I4/mmm BaO2(001) on Pnma Sb2Se3(100); ML-r²SCAN+rVV10 with HSE06 band edges; ΔE_v (film relative to the substrate): -0.3 eV
In2Ag3Hg3B3Se12 (R3), (10-10) surface; ML-r²SCAN+rVV10; E_surf: 0.4 J/m2